In3Co2Sn2As5Pt3 [Amm2], (010) surface by ML-r2SCAN → DFT-r2SCAN adsorption energy of atomic hydrogen -0.36 eV
Nb12Au4C9Bi6 [P-31m], (21-30) surface by ML-r2SCAN → DFT-r2SCAN adsorption energy of atomic fluorine -1.83 eV
Ba6 Cs1 Te8(201) [Pmmm] by ML-r2SCAN → DFT-r2SCAN adsorption energy of atomic chlorine -1.08 eV
SrCo4Ge6 [I-42m], (211) surface by ML-RPBE → CO adsorption energy using the revised PBE functional of Hammer, Hansen and Nørskov -1.91 eV
Au12 C21 Pt2 Ti28(001) [P1̄] by an ML model of the study of adsorption in HSE06 (starting from r2SCAN's structures) → chlorine adsorption energy calculated with the HSE06 hybrid functional -0.59 eV
Ni1 Ta6 V5(001) [Immm] by ML-RPBE → DFT (RPBE) adsorption energy for H* -0.89 eV
B1 Bi1 Mn1 Y2(021) [Cmm2] by ML-RPBE → DFT (RPBE) adsorption energy for H* -0.82 eV
As1 S4 Tl3(110) [P4̄3m] by ML-RPBE → DFT (RPBE) adsorption energy for Cl* 0.24 eV
Co1 N4 Ta1 Zn3(110) [Cmm2] by an ML model of the study of adsorption in HSE06 (starting from r2SCAN's structures) → oxygen adsorption energy calculated with the HSE06 hybrid functional 1.06 eV
Ga1 Mn2 O4(100) [Fd3̄m] by ML-r2SCAN → DFT-r2SCAN adsorption energy of atomic sulfur -0.35 eV
Cd2 In3 S3 Zn4(101̄7) [R3̄m] by ML-r2SCAN → r2SCAN Ead(CO) -0.32 eV
Os7IrO16 [Immm], (010) surface by an ML model of the study of adsorption in HSE06+D4 (starting from r2SCAN's structures) → energy of adsorption of hydrogen from D4-corrected HSE06 -1.19 eV
Li2HfTiO6 [P2221], (100) surface by an ML model of the study of adsorption in HSE06 (starting from r2SCAN's structures) → chlorine adsorption energy calculated with the HSE06 hybrid functional 0.23 eV
Ba5 Bi3 Rh2 Sb2(001) [I4/mmm] by ML-RPBE → DFT (RPBE) adsorption energy for H* 0.28 eV
Ge1 Nb4 Ni1(211) [P4/mcc] by an ML model of the study of adsorption in HSE06 (starting from r2SCAN's structures) → hydrogen adsorption energy calculated with the HSE06 hybrid functional -1.16 eV
La4 Sn3 Te1(101̄) [P2/c] by ML-r2SCAN → r2SCAN Ead(NH₂) -0.79 eV